Task: estimate the ML-r²SCAN result for HfTi3Sb2As2 (P3m1).
Answer: elastic modulus c33 188 GPa

Q: What does ML-r²SCAN give for Ca3ScAs4 (#156)?
A: The elastic modulus c33 is 89 GPa.